Estimates, from a fitted model

Table. ML-estimated Debye characteristic temperature [K].
FeTi2Ho2Na5O11 = 464
LiReGe3 = 329
Sn24Y5 = 204
DyHoBa7 = 112
AgYSrSe3 = 227
CeGe2Mo2N (#123) = 356
Cd0.08TePb0.92 = 167
Co2Ta4SiC3 = 433
Cd6CrCeSr3Sb9 = 182
Li3Zn2PO6 = 509